Predictions of a model fitted to DFT (not first-principles results)

compound & symmetry & system & method & remark & result \\
\hline
La$_{4}$SrBaF$_{16}$ & P$\bar{1}$ & - & ML-DFT (r2SCAN) & - & estimated VBM–CBM gap 7.2 eV \\
CuHfGeP & P4/nmm & - & ML-DFT (r2SCAN) & - & estimated VBM–CBM gap 0.0 eV \\
HgCu$_{2}$AsS$_{4}$ & P2$_{1}$/c & copper vacancy & ML-hybrid DFT (HSE06) & further charges may be stable & (−/0) acceptor level above the valence band 0.0 eV \\
UCuSr$_{2}$S$_{5}$ & Cmc2$_{1}$ & - & ML-hybrid DFT (HSE06) & - & estimated VBM–CBM gap 1.3 eV \\
CuPd(110) coating on bixbyite-structured In$_{2}$O$_{3}$(110) & - & - & ML-r2SCAN+rVV10 with HSE06 band edges & - & n-SBH 0.2 eV \\
TlSr3TiTa3O14 & R-3m & - & ML-DFT (r2SCAN) & - & electronic part of the relative permittivity at the r²SCAN level 5.2 \\
Mn$_{5}$Nb$_{4}$(001) & I4/mmm & - & ML-RPBE & - & E$_{ads}$(O) from RPBE -2.0 eV \\
V$_{3}$Ta & P2$_{1}$/c & - & ML-DFT (r2SCAN) & - & estimated VBM–CBM gap 0.0 eV \\
Ba6Ca2U3PaAs12 & P-42m & (101) surface & ML-DFT (r2SCAN) & - & ionization potential (IP) 3.4 eV \\
CuYTe$_{2}$ & P$\bar{4}$2$_{1}$m & - & ML-DFT (r2SCAN) & without LO-TO splitting & highest-frequency Γ mode without LO–TO splitting 177 cm^-1 \\
InAl3Ge2SbAs3 & R3m & (11-20) surface & an ML model of the study of adsorption in HSE06+D4 (starting from r2SCAN's structures) & - & O adsorption energy (HSE06+D4) -0.2 eV \\
Bi3Cu3Te2S8 & P1 & interstitial S & ML-DD-RSH-CAM & further charges may be stable & (0/+) donor level above the valence band 0.6 eV \\
TiCu$_{2}$Al deposited on InP(100) & - & - & ML-r2SCAN with HSE06 band edges & this method failed a lab check & n-SBH 0.2 eV \\
Be4B6O12S & R3c & - & ML-DFT (r2SCAN) & - & shear modulus G 127 GPa \\
tin selenide (SnSe) & C2/m & - & ML-r2SCAN+rVV10 & - & formation enthalpy -0.4 eV per atom \\
La$_{2}$Fe$_{4}$O$_{9}$ & P$\bar{3}$c1 & - & ML-hybrid DFT (HSE06) & - & estimated VBM–CBM gap 3.4 eV \\
Ca$_{6}$Zr$_{4}$SiPd$_{2}$Rh$_{5}$ & Pm & - & ML-DFT (r2SCAN) & - & formation enthalpy -0.7 eV per atom \\
CrN(100) on top of As$_{2}$Se$_{3}$(010) & - & - & ML-r2SCAN+rVV10 with HSE06 band edges & - & E$_{v}$(CrN) - E$_{v}$(As$_{2}$Se$_{3}$) 0.5 eV \\
Al$_{2}$Sr$_{3}$Sb$_{6}$Se$_{17}$ & P2$_{1}$/c & - & ML-hybrid DFT (HSE06) & - & estimated VBM–CBM gap 1.7 eV \\
Ag2TeOS2 & Cmc21 & - & ML-r2SCAN+rVV10 & - & effective mass of holes 1.8 m_e \\
HgNa$_{2}$SiTe$_{4}$ & I$\bar{4}$2m & neutral tellurium vacancy, μ_Te at the Te-rich limit & ML-r2SCAN+rVV10 & - & E$_{f}$ 1.3 eV \\
Zn$_{4}$AgLi & Cmmm & - & ML-DFT (r2SCAN) & - & formation enthalpy -0.1 eV per atom \\
Au$_{3}$Ag$_{4}$In$_{3}$(010) & P2$_{1}$2$_{1}$2 & - & ML-DFT (r2SCAN) & - & E$_{surf}$ 0.8 J/m^2 \\
TiSi deposited on AlGaAs$_{2}$(001) & - & - & ML-DFT (r2SCAN) & - & areal energy density of the interface 0.9 J/m^2 \\